Crystal & Space group & System & Method & 100 × κ_C/(κ_P + κ_C) \\
\hline
In5P3S3 & Pmm2, #25 & calculated at 300 K & ML-r²SCAN & 1.4 \\
CaHI & P4/nmm & at 300 K & ML-r²SCAN+rVV10 & 2.8 \\
CsPt2S3 & R-3m & at 300 K & ML-r²SCAN & 3.2 \\
MgCoRh4S8 & I-4m2, #119 & calculated at 300 K & ML-r²SCAN+U & 1.2 \\